Surrogate-model predictions for materials that may not exist.

amorphous Sb22As16Te31S31 was studied in ML-r2SCAN with HSE06's shift (remark: a learned potential made the glass; this method failed a lab check), where its estimated Tauc gap equals 0.94 eV.
amorphous Hf62Ti24Y14 oxide was studied in ML-r2SCAN with HSE06's shift (remark: a learned potential made the glass; this method failed a lab check), where its estimated Tauc gap equals 4.37 eV.
Within ML-r2SCAN with HSE06's shift, melt-quenched amorphous Al10Se90 (remark: a learned potential made the glass; this method failed a lab check) is found to have an estimated Tauc gap of 1.41 eV.
melt-quenched amorphous 81CaO-19Al2O3 (mol%) was studied in ML-r2SCAN with HSE06's shift (remark: a learned potential made the glass; this method failed a lab check), where its estimated Tauc gap equals 4.92 eV.
Within ML-r2SCAN with HSE06's shift, melt-quenched amorphous 68.9TiO2-11.1Al2O3-15.6ZnO-4.4BaO (mol%) (remark: a learned potential made the glass; this method failed a lab check) is found to have an estimated Tauc gap of 4.16 eV.
melt-quenched amorphous 74ZrO2-26SrO (mol%) was studied in ML-r2SCAN with HSE06's shift (remark: a learned potential made the glass; this method failed a lab check), where its estimated Tauc gap equals 5.25 eV.
melt-quenched amorphous 82.4SiO2-12.9La2O3-4.7Sc2O3 (mol%) was studied in ML-r2SCAN with HSE06's shift (remark: a learned potential made the glass; this method failed a lab check), where its estimated Tauc gap equals 6.49 eV.
amorphous Ti75Zr22Hf3 oxide was studied in ML-r2SCAN with HSE06's shift (remark: a learned potential made the glass; this method failed a lab check), where its estimated Tauc gap equals 4.09 eV.
melt-quenched amorphous 71.4SnO2-9.9Ga2O3-18.7ZnO (mol%) was studied in ML-r2SCAN with HSE06's shift (remark: a learned potential made the glass; this method failed a lab check), where its estimated Tauc gap equals 2.29 eV.
amorphous W61B24P15 oxide was studied in ML-r2SCAN with HSE06's shift (remark: a learned potential made the glass; this method failed a lab check), where its estimated Tauc gap equals 4.08 eV.
Within ML-r2SCAN with HSE06's shift, melt-quenched amorphous Ge7Te65Se28 (remark: a learned potential made the glass; this method failed a lab check) is found to have an estimated Tauc gap of 0.66 eV.
Within ML-r2SCAN with HSE06's shift, amorphous Ti74La26 oxide (remark: a learned potential made the glass; this method failed a lab check) is found to have an estimated Tauc gap of 4.23 eV.
Within ML-r2SCAN with HSE06's shift, amorphous Co67La33 oxynitride with 20% N (remark: a learned potential made the glass; this method failed a lab check) is found to have an estimated Tauc gap of 3.37 eV.
Within ML-r2SCAN with HSE06's shift, melt-quenched amorphous 56TeO2-44BaO (mol%) (remark: a learned potential made the glass; this method failed a lab check) is found to have an estimated Tauc gap of 3.81 eV.
amorphous Ge33Se28Te39 was studied in ML-r2SCAN with HSE06's shift (remark: a learned potential made the glass; this method failed a lab check), where its estimated Tauc gap equals 0.77 eV.
Within ML-r2SCAN with HSE06's shift, melt-quenched amorphous 66.7Al2O3-18.3HfO2-15TiO2 (mol%) (remark: a learned potential made the glass; this method failed a lab check) is found to have an estimated Tauc gap of 4.39 eV.
Within ML-r2SCAN with HSE06's shift, melt-quenched amorphous As11Se59S30 (remark: a learned potential made the glass; this method failed a lab check) is found to have an estimated Tauc gap of 1.68 eV.
melt-quenched amorphous P64Te27Se9 was studied in ML-r2SCAN with HSE06's shift (remark: a learned potential made the glass; this method failed a lab check), where its estimated Tauc gap equals 0.75 eV.
Within ML-r2SCAN with HSE06's shift, melt-quenched amorphous As15Ge12Ga7Se66 (remark: a learned potential made the glass; this method failed a lab check) is found to have an estimated Tauc gap of 1.65 eV.
Within ML-r2SCAN with HSE06's shift, amorphous Ta48Hf34Si18 oxide (remark: a learned potential made the glass; this method failed a lab check) is found to have an estimated Tauc gap of 4.94 eV.
Within ML-r2SCAN with HSE06's shift, amorphous Al41Hf36Y23 oxide (remark: a learned potential made the glass; this method failed a lab check) is found to have an estimated Tauc gap of 5.73 eV.
Within ML-r2SCAN with HSE06's shift, melt-quenched amorphous Mg29Ga10Se61 (remark: a learned potential made the glass; this method failed a lab check) is found to have an estimated Tauc gap of 2.36 eV.
Within ML-r2SCAN with HSE06's shift, melt-quenched amorphous 53Nb2O5-30Ta2O5-17La2O3 (mol%) (remark: a learned potential made the glass; this method failed a lab check) is found to have an estimated Tauc gap of 4.37 eV.
Within ML-r2SCAN with HSE06's shift, melt-quenched amorphous 68.9TeO2-11.1La2O3-20ZrO2 (mol%) (remark: a learned potential made the glass; this method failed a lab check) is found to have an estimated Tauc gap of 3.78 eV.